These calculated values have been blurred a little, so none is exact

BN (F-43m), O migration by the vacancy mechanism, zinc-blende, on N's site, paired with a vacancy of N, charge +2
functional: approximate DFT-HSE06
remark: The guest and the vacancy have formal charges of one sign, so they may repel, and be kept together only by the definition
migration barrier (in all three dimensions): 7.09 eV

zircon-type hafnium silicate (I4₁/amd), vacancy-assisted diffusion of substitutional chlorine on oxygen sites, 1+ charge state
functional: approximate DFT-HSE06
remark: At the highest saddle the closed shell isn't the lowest electronic state
migration barrier (in all three dimensions): 4.3 eV

C (Fd-3m), In migration by the interstitial mechanism, diamond-cubic, charge +1
functional: approximate DFT-r2SCAN
remark: In r2SCAN a form with the displaced host atom further from the guest, or the host further rearranged, lies up to 0.6 eV below the lowest compact form; At the highest saddle the closed shell isn't the lowest electronic state; If the spin changes on the way, to 2 unpaired electrons, the barrier in r2SCAN could be as low as 4.68 eV; If the spin changes on the way, to 2 unpaired electrons, the barrier in HSE06 could be as low as 4.81 eV
migration barrier (in all three dimensions): 5.28 eV

GaP (F-43m), Al migration by the interstitial mechanism, zinc-blende, charge +3
functional: approximate DFT-r2SCAN
migration barrier (in all three dimensions): 1.13 eV

HfO2 (Pca21), Cr migration by the interstitial mechanism, polar orthorhombic, charge 0, unpaired electrons: 2
functional: approximate DFT-r2SCAN
remark: If the spin changes on the way, to 4 unpaired electrons, the barrier in r2SCAN could be as low as 1.75 eV; If the spin changes on the way, to 4 unpaired electrons, the barrier in HSE06 could be as low as 1.60 eV
migration barrier (along [0 0 1]): 2.21 eV